barium manganese oxide (Ba₄Mn₄O₁₁) [Pm] by ML-r2SCAN shifted to the HSE06 gap → ideal solar cell efficiency for a 0.5 μm thick absorber with direct absorption only 5.5 %
calcium cerium phosphide (CaCeP₂) [R-3m] by ML-r2SCAN+rVV10 shifted to the HSE06 gap → ideal solar cell efficiency for a 0.5 μm thick absorber with direct absorption only 25.0 %
rubidium cobalt iodide (Rb₂CoI₄) [P2₁] by ML-r2SCAN+rVV10 shifted to the HSE06 gap → ideal solar cell efficiency for a 0.5 μm thick absorber with direct absorption only 1.0 %
indium fluoride (InF₃) [Pm-3m] by ML-r2SCAN shifted to the HSE06 gap → ideal solar cell efficiency for a 0.5 μm thick absorber with direct absorption only 0.0 %
cesium indium iodide (CsInI₃) [C2/m] by ML-r2SCAN+rVV10 shifted to the HSE06 gap → ideal solar cell efficiency for a 0.5 μm thick absorber with direct absorption only 7.5 %
Mo₂TlRbSe₄ClF [P1] by ML-r2SCAN+rVV10 shifted to the HSE06 gap → ideal solar cell efficiency for a 0.5 μm thick absorber with direct absorption only 23.4 %
Si18H26Lu2N2O20 [P-1] by ML-r2SCAN+rVV10 shifted to the HSE06 gap → ideal solar cell efficiency for a 0.5 μm thick absorber with direct absorption only 0.0 %
Rb3CuSe2 [R-3c] by ML-r2SCAN+rVV10 shifted to the HSE06 gap → ideal solar cell efficiency for a 0.5 μm thick absorber with direct absorption only 1.3 %
C₁₄H₁₂N₂O₂ [P2₁/c] by ML-r2SCAN+rVV10 shifted to the HSE06 gap → ideal solar cell efficiency for a 0.5 μm thick absorber with direct absorption only 2.8 %
Ag2CoV2O6 [C2/m] by ML-r2SCAN shifted to the HSE06 gap → ideal solar cell efficiency for a 0.5 μm thick absorber with direct absorption only 15.9 %
Sr2YPaO6 [P21/c] by ML-r2SCAN shifted to the HSE06 gap → ideal solar cell efficiency for a 0.5 μm thick absorber with direct absorption only 0.0 %
barium magnesium thorium nitride (Ba₃MgThN₄) [P-1] by ML-r2SCAN shifted to the HSE06 gap → ideal solar cell efficiency for a 0.5 μm thick absorber with direct absorption only 20.1 %
Tl3PbBr5 [P212121] by ML-r2SCAN+rVV10 shifted to the HSE06 gap → ideal solar cell efficiency for a 0.5 μm thick absorber with direct absorption only 1.0 %
cesium silver cerium bromide (CsAgCeBr₆) [P-31c] by ML-r2SCAN+rVV10 shifted to the HSE06 gap → ideal solar cell efficiency for a 0.5 μm thick absorber with direct absorption only 19.2 %
GaMnCaCdO₅ [P2₁] by ML-r2SCAN+U shifted to the HSE06 gap → ideal solar cell efficiency for a 0.5 μm thick absorber with direct absorption only 3.3 %
radium scandium indium telluride (Ra₂ScInTe₅) [P-1] by ML-r2SCAN shifted to the HSE06 gap + SOC → ideal solar cell efficiency for a 0.5 μm thick absorber with direct absorption only 23.8 %
CoGa2Cl8 [C2/m] by ML-r2SCAN+U+rVV10 shifted to the HSE06 gap → ideal solar cell efficiency for a 0.5 μm thick absorber with direct absorption only 0.0 %
Y₂GeWO₈ [Ima2] by ML-r2SCAN shifted to the HSE06 gap → ideal solar cell efficiency for a 0.5 μm thick absorber with direct absorption only 0.0 %
KGaSe₂O₆ [P-1] by ML-r2SCAN shifted to the HSE06 gap → ideal solar cell efficiency for a 0.5 μm thick absorber with direct absorption only 0.0 %
IrV₅Zr₂Mg₂O₁₈ [P6₃] by ML-r2SCAN shifted to the HSE06 gap → ideal solar cell efficiency for a 0.5 μm thick absorber with direct absorption only 21.1 %
C₆H₃ClN₂As₅ [P-3m1] by ML-r2SCAN+rVV10 shifted to the HSE06 gap → ideal solar cell efficiency for a 0.5 μm thick absorber with direct absorption only 15.9 %
silver chromium oxide (Ag₄CrO₅) [P4₁22] by ML-r2SCAN shifted to the HSE06 gap → ideal solar cell efficiency for a 0.5 μm thick absorber with direct absorption only 26.8 %
chalcopyrite-ordered Ga₂SbAs by ML-r2SCAN+rVV10 shifted to the HSE06 gap → ideal solar cell efficiency for a 0.5 μm thick absorber with direct absorption only 29.5 %
rubidium copper aluminum oxide (Rb₆CuAl₄O₁₀) [P1] by ML-r2SCAN shifted to the HSE06 gap → ideal solar cell efficiency for a 0.5 μm thick absorber with direct absorption only 0.2 %
sodium nickel neptunium oxide (NaNiNpO₄) [I4mm] by ML-r2SCAN shifted to the HSE06 gap → ideal solar cell efficiency for a 0.5 μm thick absorber with direct absorption only 2.9 %
GaPoI [Pnnm] by ML-r2SCAN shifted to the HSE06 gap + SOC → ideal solar cell efficiency for a 0.5 μm thick absorber with direct absorption only 29.1 %
RaGa2SiS6 [P1] by ML-r2SCAN shifted to the HSE06 gap → ideal solar cell efficiency for a 0.5 μm thick absorber with direct absorption only 0.0 %
potassium cesium indium bromide (K₃Cs₄InBr₈) [R-3m] by ML-r2SCAN+rVV10 shifted to the HSE06 gap → ideal solar cell efficiency for a 0.5 μm thick absorber with direct absorption only 0.0 %
Ba3Al2Te2S4 [R-3m] by ML-r2SCAN+rVV10 shifted to the HSE06 gap → ideal solar cell efficiency for a 0.5 μm thick absorber with direct absorption only 2.0 %
Hf₁₀H₁₀Mn₃N₃O₁₂S₂ [Pc] by ML-r2SCAN+rVV10 shifted to the HSE06 gap → ideal solar cell efficiency for a 0.5 μm thick absorber with direct absorption only 3.9 %
Ni₂LiP₃O₁₀ [P2₁/m] by ML-r2SCAN+U shifted to the HSE06 gap → ideal solar cell efficiency for a 0.5 μm thick absorber with direct absorption only 0.0 %
Na₂NbO₆P [C2/c] by ML-r2SCAN shifted to the HSE06 gap → ideal solar cell efficiency for a 0.5 μm thick absorber with direct absorption only 0.0 %